Machine-learning estimates, not calculations

[ML-predicted HSE06] monoclinic HfO2, substitutional C on the O site directly beside the Na-on-Hf substitution (remark: shallow levels aren't counted): transition level above valence band (+1/0) = 3.35 eV
[surrogate HSE06] alpha-Al2O3 in R-3c, K on Al's site next to Li on Al's site: defect-pair binding energy for K_Al(0) + Li_Al(0) → K_Al–Li_Al(0) = 2.63 eV